Surrogate-model predictions

ZnSiAs2 (110) on top of CuInS2 (110) | estimated r2SCAN+rVV10 | work of separation 1.5 J/m²
InTe (111) on top of NiTe2 (0001) | estimated r2SCAN+rVV10 | work of separation 0.6 J/m²
P63/mmc Nb2AlC(0001) on Pm-3m SmRh(111) | estimated r2SCAN+rVV10 | work of separation 3.8 J/m²
Fddd TiSi2(001) on Fm-3m ThN(111) | estimated r2SCAN+rVV10 | work of separation 3 J/m²
Rh (110) on top of V6Si5 (011) | estimated r2SCAN+rVV10 | work of separation 5.3 J/m²
HoTe (100) on top of ZrB2 (10-11) | estimated r2SCAN+rVV10 | work of separation 1.6 J/m²
ScSi (010) on top of ScS (100) | estimated r2SCAN+rVV10 | work of separation 1 J/m²
NbPd3 (001) on top of MnAl (201) | estimated r2SCAN+rVV10 | work of separation 4 J/m²
LaCd (100) on top of In4Se3 (010) | estimated r2SCAN+rVV10 (remark: this method failed a lab check: work of separation) | work of separation 1.7 J/m²
P63/mmc TaS2(0001) on Pm-3m HfIr3(100) | estimated r2SCAN+rVV10 | work of separation 2.8 J/m²
Cmcm ScGe(111) on Pnma MoO3(100) | estimated r2SCAN+rVV10 (remark: this method failed a lab check: work of separation) | work of separation 1.7 J/m²
P63/mmc PdTe(10-10) on Pnma LaScO3(001) | estimated r2SCAN+rVV10 (remark: this method failed a lab check: work of separation) | work of separation 0.8 J/m²
NaI (100) on top of PrOI (001) | estimated r2SCAN+rVV10 | work of separation 0.2 J/m²
Ta (110) on top of CrO2 (110) | estimated r2SCAN+rVV10 | work of separation 3.9 J/m²
I4/mmm PbF4(001) on Pm-3m BaSnO3(100) | estimated r2SCAN+rVV10 | work of separation 1.1 J/m²
Co (0001) in contact with Si-terminated Mo3Si (110) | estimated r2SCAN+rVV10 (remark: this method has passed no lab check, and failed one on pairs that react) | work of separation 3.9 J/m²